Surrogate-model predictions

Within ML-estimated HSE06, Mg substituting for Si adjacent to Na on the Si sublattice in beta-Si3N4 is found to have a pair binding energy at total charge -4 of -1.35 eV. Within surrogate HSE06, a complex of Si in place of one O atom and an extra, interstitial K atom in HfO2 [Pca21] is found to have a pair binding energy (Si_O(+2) + K_i(+1) → Si_O–K_i(+3)) of 0.18 eV. N replacing a C atom next to Sb on the Si site in 4H-SiC [P63mc] was studied in surrogate HSE06, where its neutral binding energy equals 1.23 eV. The Sn_C-Li_i pair in C [Fd-3m] was studied in surrogate HSE06, where its binding energy (positive if they attract) (Sn_C(0) + Li_i(+1) → Sn_C–Li_i(+1)) equals 0.67 eV. Substitutional Te on the O sublattice next to Ti substituting for Mg in rock-salt MgO was studied in ML-estimated HSE06, where its fixed-charge binding energy (q = +2) equals 0.8 eV. Within ML-HSE06, the Hf_Si-Te_O pair in α-quartz SiO2 is found to have a binding energy evaluated at the conduction band's bottom of 1.19 eV. The complex formed by a C interstitial defect and a vanadium interstitial defect in diamond cubic silicon [Fd3̄m, cubic] was studied in ML-estimated HSE06, where its E_bind (Fermi level at the conduction band minimum, positive = bound) equals 2.24 eV. The As_Al-In_Al complex in θ-Al2O3 was studied in ML-estimated HSE06, where its neutral binding energy equals 0.07 eV. Al substituting for W paired with interstitial Cr at nearest-neighbour distance in 2H-WSe2 was studied in ML-estimated HSE06, where its E_B (neutral) equals 3.51 eV. Within ML-estimated HSE06, the Ca-on-Ga substitution next to one Sc atom in place of a host Ga atom in wurtzite GaN is found to have a binding energy (positive if they attract) (Ca_Ga(-1) + Sc_Ga(0) → Ca_Ga–Sc_Ga(-1)) of 0 eV. Se replacing an As atom beside Nb at a Ga site in zinc-blende GaAs was studied in ML-HSE06, where its binding energy (positive if they attract) (between neutral defects) equals 0.34 eV. The I_Ge-Ni_i complex in diamond-cubic Ge was studied in ML-HSE06, where its binding energy of the neutral pair equals 0.18 eV. A nearest-neighbor pair of zirconium in place of one zinc atom and silicon on the zinc site in wurtzite ZnO was studied in ML-HSE06, where its complex binding energy for total charge +2 equals -0.87 eV. Within ML-estimated HSE06, As on Ga's site next to Br on O's site in beta-Ga2O3 [C2/m] is found to have a binding energy (positive if they attract) (Fermi level at the conduction band's bottom) of 0.22 eV. Within estimated HSE06, Ga on the O sublattice as a nearest neighbour of the H_i defect in orthorhombic Si2N2O is found to have a defect-pair binding energy for Ga_O(+2) + H_i(+1) → Ga_O–H_i(+3) of -0.64 eV. Within estimated HSE06, Mn on the W sublattice and the Mo-on-W substitution on neighbouring sites in 2H-WS2 is found to have a binding energy associated with Mn_W(-1) + Mo_W(0) → Mn_W–Mo_W(-1) of -0.12 eV.